Estimated by a model fitted to DFT

{"formula": "Pnma NiSi(011) on C2/c BiVO4(110)", "xc": "ML-predicted r2SCAN+rVV10", "remark": "this method failed a lab check: work of separation", "ideal work of separation [J/m²]": 1.3}
{"formula": "Pnma CoB(210) on Pnma LaRhO3(001)", "xc": "ML-predicted r2SCAN+rVV10", "remark": "this method failed a lab check: work of separation", "ideal work of separation [J/m²]": 2.4}
{"formula": "Hf (0001) deposited on BaMg₂Sb₂ (0001)", "xc": "ML-predicted r2SCAN+rVV10", "remark": "this method failed a lab check: work of separation", "ideal work of separation [J/m²]": 1.6}
{"formula": "BaAgSb (0001) deposited on rhombohedral Ga₂O₃ (0001)", "xc": "ML-predicted r2SCAN+rVV10", "ideal work of separation [J/m²]": 1}
{"formula": "Be (101̄1) deposited on La₂O₂Te (103)", "xc": "ML-predicted r2SCAN+rVV10", "remark": "this method failed a lab check: work of separation", "ideal work of separation [J/m²]": 1.2}
{"formula": "RuAl (110) in contact with C40-type VSi₂ (0001)", "xc": "ML-predicted r2SCAN+rVV10", "remark": "this method has passed no lab check, and failed one on pairs that react", "ideal work of separation [J/m²]": 4.5}
{"formula": "FeSn (202̄1) deposited on V (110)", "xc": "ML-predicted r2SCAN+rVV10", "ideal work of separation [J/m²]": 3.5}
{"formula": "hexagonal La (0001) deposited on Nb₂₁S₈ (110)", "xc": "ML-predicted r2SCAN+rVV10", "ideal work of separation [J/m²]": 2.9}
{"formula": "V₃Si (111) deposited on HfIr₃ (111)", "xc": "ML-predicted r2SCAN+rVV10", "ideal work of separation [J/m²]": 4.9}
{"formula": "In (101) in contact with MoN-terminated δ-MoN-type MoN (112̄0)", "xc": "ML-predicted r2SCAN+rVV10", "remark": "this method has passed no lab check, and failed one on pairs that react", "ideal work of separation [J/m²]": 2}
{"formula": "Fddd TiSi2(111) on Cmcm YSi(010)", "xc": "ML-predicted r2SCAN+rVV10", "ideal work of separation [J/m²]": 2.2}
{"formula": "SnS (100) deposited on ScNiBi (110)", "xc": "ML-predicted r2SCAN+rVV10", "ideal work of separation [J/m²]": 1}
{"formula": "NiSb₂ (010) deposited on KMgF₃ (100)", "xc": "ML-predicted r2SCAN+rVV10", "remark": "this method failed a lab check: work of separation", "ideal work of separation [J/m²]": 0.2}
{"formula": "Co₂MnSi (111) deposited on FePt (001)", "xc": "ML-predicted r2SCAN+rVV10", "ideal work of separation [J/m²]": 4.8}
{"formula": "Sc₅Ge₃ (101̄0) deposited on Hf (101̄1)", "xc": "ML-predicted r2SCAN+rVV10", "ideal work of separation [J/m²]": 3.2}
{"formula": "Pm-3m SrMg(100) on Pa-3 MgSe2(100)", "xc": "ML-predicted r2SCAN+rVV10", "remark": "this method failed a lab check: work of separation", "ideal work of separation [J/m²]": 3.3}
{"formula": "Fd-3m YPt2(110) on Fm-3m KCl(110)", "xc": "ML-predicted r2SCAN+rVV10", "remark": "this method failed a lab check: work of separation", "ideal work of separation [J/m²]": 0.6}
{"formula": "Pt₂Si (101) deposited on NbSe₂ (0001)", "xc": "ML-predicted r2SCAN+rVV10", "ideal work of separation [J/m²]": 1.1}
{"formula": "V₃Si (110) deposited on SiGe (110)", "xc": "ML-predicted r2SCAN+rVV10", "remark": "this method failed a lab check: work of separation", "ideal work of separation [J/m²]": 4.5}
{"formula": "P63/mmc Tm(0001) on P-3m1 Ta2C(0001)", "xc": "ML-predicted r2SCAN+rVV10", "ideal work of separation [J/m²]": 3.6}
{"formula": "Pm-3m ErMg(111) on Fm-3m CaF2(110)", "xc": "ML-predicted r2SCAN+rVV10", "remark": "this method failed a lab check: work of separation", "ideal work of separation [J/m²]": 1}
{"formula": "I4/mcm Ta5Si3(110) on P4/nmm InBi(001)", "xc": "ML-predicted r2SCAN+rVV10", "ideal work of separation [J/m²]": 2.2}
{"formula": "SiC (111)B [F4̄3m] deposited on Cs₂GeF₆ (111)", "xc": "ML-predicted r2SCAN+rVV10", "ideal work of separation [J/m²]": 0.8}
{"formula": "Cmcm Hf3AlN(021) on R-3m MgAl2Se4(0001)", "xc": "ML-predicted r2SCAN+rVV10", "remark": "this method failed a lab check: work of separation", "ideal work of separation [J/m²]": 0.8}